Estimated by a model fitted to DFT

ML-predicted r2SCAN+rVV10 run on cubic TiN(100) on cubic RbCl(100) (remark: this method failed a lab check: work of separation) finished: W_sep = 0.33 J/m²
ML-predicted r2SCAN+rVV10 run on Im-3m Nb(100) on Pm-3m Sr3BiN(100) (remark: this method failed a lab check: work of separation) finished: W_sep = 1.57 J/m²
ML-predicted r2SCAN+rVV10 run on cubic YZn(110) on cubic LaTe(100) finished: W_sep = 1.24 J/m²
ML-predicted r2SCAN+rVV10 run on fcc Pd(100) on orthorhombic Y₄C₅(110) finished: W_sep = 3.37 J/m²
ML-predicted r2SCAN+rVV10 run on trigonal Co₂AlSi₂(0001) on bcc Li(110) finished: W_sep = 2.51 J/m²
ML-predicted r2SCAN+rVV10 run on orthorhombic CaNb₂O₄(010) on tetragonal PtS(110) finished: W_sep = 1.79 J/m²
ML-predicted r2SCAN+rVV10 run on hexagonal Ti₂AlC(0001) on cubic LaSn₃(111) finished: W_sep = 3.05 J/m²
ML-predicted r2SCAN+rVV10 run on cubic LaPb₃(110) on FeB-type ZrGe(001) finished: W_sep = 1.57 J/m²
ML-predicted r2SCAN+rVV10 run on P42/mnm MoO2(100) on Pm-3m HoTl(110) finished: W_sep = 2.47 J/m²
ML-predicted r2SCAN+rVV10 run on tetragonal Cu₂CdSiTe₄(001) on tetragonal SrTiN₂(001) finished: W_sep = 0.71 J/m²
ML-predicted r2SCAN+rVV10 run on orthorhombic CoB(001) on hexagonal Hf₂S(0001) finished: W_sep = 5.02 J/m²
ML-predicted r2SCAN+rVV10 run on fcc Pb(111) on cubic ScNiSb(110) (remark: this method failed a lab check: work of separation) finished: W_sep = 1.35 J/m²
ML-predicted r2SCAN+rVV10 run on P63/mcm Nb5N6(0001) on Pm-3m TbHg(110) finished: W_sep = 2.54 J/m²
ML-predicted r2SCAN+rVV10 run on Cu3Au-type PaIr₃(100) on cubic CdTe(100) (remark: this method failed a lab check: work of separation) finished: W_sep = 2.29 J/m²
ML-predicted r2SCAN+rVV10 run on tetragonal TiSb₂(101) on hexagonal LaZn₅(0001) finished: W_sep = 1.96 J/m²
ML-predicted r2SCAN+rVV10 run on orthorhombic HfSi(210) on tetragonal TaAs(001) finished: W_sep = 3.75 J/m²